Machine-learning estimates, not calculations

| Formula | Method | Remark | Result |
|---|---|---|---|
| Pd(001)/Y2Si2O7(110) (thortveitite structure) interface | ML-predicted r2SCAN+rVV10 | this method failed a lab check: a work of adhesion's change between two substrates | interfacial cleavage energy 1.16 J/m2 |
| hexagonal Tm(10-11)/cubic Sc3InN(111) interface | ML-predicted r2SCAN+rVV10 | - | work of separation (WoS) 2.73 J/m2 |
| rhombohedral Ti5Al2C3(0001)/1T-PtTe2(0001) interface | ML-predicted r2SCAN+rVV10 | - | work of separation (WoS) 2.54 J/m2 |
| hexagonal Zr(10-10)/olivine-type Ca2GeO4(100) interface | ML-predicted r2SCAN+rVV10 | this method failed a lab check: work of separation | work of separation (WoS) 1.61 J/m2 |
| Ir(001)/MoSi2(001) (molybdenum disilicide structure) interface | ML-predicted r2SCAN+rVV10 | this method has passed no lab check, and failed one on pairs that react | interfacial cleavage energy 5.36 J/m2 |
| antifluorite K2Te(111)/trigonal TiS2(0001) interface | ML-predicted r2SCAN+rVV10 | - | work of separation (WoS) 0.37 J/m2 |
| monoclinic Nb2Se3(10-1)/orthorhombic HfGeTe4(010) interface | ML-predicted r2SCAN+rVV10 | this method failed a lab check: work of separation | work of separation (WoS) 0.25 J/m2 |
| α-V2C(010)/C15 MgCu2(110) interface | ML-predicted r2SCAN+rVV10 | - | work of separation (WoS) 3.52 J/m2 |